La2Co2NiAl6 (Cmmm) by ML-DFT-r2SCAN → ħω_p (r²SCAN) 3.1 eV
B₆HfNb₅ (C2/m, no. 12) by ML-DFT-r2SCAN → plasma frequency ωp 4.3 eV
PtTe2Se2 (C2/m) by ML-r2SCAN+rVV10 → plasma frequency ωp 2.1 eV
NbSnTi₂ (Cmcm, no. 63) by ML-DFT-r2SCAN → plasma frequency ωp 2.8 eV
Al₄Co₂In₃ (P6̄, no. 174) by ML-DFT-r2SCAN → plasma frequency ωp 3.4 eV
Mg3Sb4Te6Pd4 (C2/c) by ML-r2SCAN+rVV10 → plasma frequency ωp 1.9 eV
Co₂RhZr₈ (C2/m, no. 12) by ML-DFT-r2SCAN → plasma frequency ωp 2.3 eV
EuO₄PrTi (Pc, no. 7) by ML-r2SCAN+U → plasma frequency ωp 0.4 eV
Ga₂La₂Zn₁₅ (R3̄m, no. 166) by ML-DFT-r2SCAN → plasma frequency ωp 4.0 eV
H₂SbSnTi₄ (P6̄m2, no. 187) by ML-DFT-r2SCAN → plasma frequency ωp 3.2 eV
vacancy-ordered double perovskite Cs₂I₆Pd by ML-r2SCAN+rVV10 → plasma frequency ωp 0.7 eV
B₂FePbS₆ (R3̄, no. 148) by ML-r2SCAN+U → plasma frequency ωp 1.2 eV
La4Pd2Ge5 (C2/m) by ML-DFT-r2SCAN → plasma frequency ωp 2.3 eV
Lu3Ba (Pnma) by ML-DFT-r2SCAN → plasma frequency ωp 1.5 eV
Mg8V5Zn20Cu15 (Cmc21) by ML-DFT-r2SCAN → plasma frequency ωp 2.3 eV
AlFe₂Mo (Fm3̄m, no. 225) by ML-DFT-r2SCAN → plasma frequency ωp 3.9 eV
AlB₅Cr₄ (Amm2, no. 38) by ML-DFT-r2SCAN → plasma frequency ωp 2.2 eV
Ag₂Al₂La (P4/nmm, no. 129) by ML-r2SCAN, from the Fermi surface → average plasma frequency 4.7 eV
BaCs₈Zn₂ (C2/m, no. 12) by ML-DFT-r2SCAN → plasma frequency ωp 1.6 eV
Y2FeB (R3m) by ML-DFT-r2SCAN → plasma frequency ωp 2.5 eV
CaMnZnCr2In3Cu (P4mm) by ML-DFT-r2SCAN → plasma frequency ωp 3.4 eV
GeRh₅Sc₆ (Immm, no. 71) by ML-DFT-r2SCAN → plasma frequency ωp 3.7 eV
Ta₄Ti₃V (Pmmm, no. 47) by ML-DFT-r2SCAN → plasma frequency ωp 3.4 eV
AlIr₂Zr₂ (Immm, no. 71) by ML-DFT-r2SCAN → plasma frequency ωp 4.4 eV
Cr₂Pt₉Ti (P4/mmm, no. 123) by ML-DFT-r2SCAN → plasma frequency ωp 4.0 eV
AuIn₅Pt₄ (P4/mmm, no. 123) by ML-DFT-r2SCAN → plasma frequency ωp 7.2 eV
FeTe₂Ti₆ (P6̄2m, no. 189) by ML-DFT-r2SCAN → plasma frequency ωp 2.5 eV
CrPd₅Sb (P4/mmm, no. 123) by ML-DFT-r2SCAN → plasma frequency ωp 3.6 eV
Ba₃Ge₇Pt₂ (Cmmm, no. 65) by ML-DFT-r2SCAN → plasma frequency ωp 3.9 eV
BaIn₃La₅ (P6₃/mcm, no. 193) by ML-DFT-r2SCAN → plasma frequency ωp 1.9 eV
Ag₈Ga₂Si (C2/m, no. 12) by ML-DFT-r2SCAN → plasma frequency ωp 6.2 eV
Au₁₂Ca₉GaZn₁₅ (I4₁/amd, no. 141) by ML-DFT-r2SCAN → plasma frequency ωp 3.4 eV